Q: What does ML-RPBE give for the (310) surface plane of cubic CrNi3 intermetallic (space group Pm-3m)?
A: The H adsorption energy (RPBE) is -0.54 eV.

Q: What does ML-r²SCAN give for a crystalline TaZr gate electrode on amorphous ZrO2 (remark: a learned potential made the glass; this method failed a lab check)?
A: The effective work function of the metal on the dielectric is 3.67 eV.

Q: What does ML-r²SCAN give for NbIr3 on AlGaSb2(110)?
A: The energy per unit interface area is 0.88 J/m².

Task: estimate the ML-r²SCAN result for glassy Ti–Ga–P (29 at.% Ti, 7 at.% Ga and 64 at.% P) (remark: a learned potential made the glass).
Answer: density ρ 4.09 g cm⁻³

Q: What does ML-r²SCAN give for Fe2IrBe (space group P4/nmm)?
A: The predicted energy gap is 0.00 eV.

Q: What does ML-r²SCAN+rVV10 with HSE06 band edges give for Ag2SiS3(001) deposited on Ge(110)?
A: The valence band offset (film relative to the substrate) is -1.60 eV.

Task: estimate the ML-HSE06 + SOC result for In0.875Al0.125P/In0.1875Ga0.8125Sb on InP(001) (remark: this method failed a lab check).
Answer: conduction band offset (second layer relative to the first layer) 0.26 eV

Task: estimate the ML-r²SCAN with HSE06's shift result for amorphous Hf61Si22La17 oxide (remark: a learned potential made the glass; this method failed a lab check).
Answer: predicted E_Tauc 5.75 eV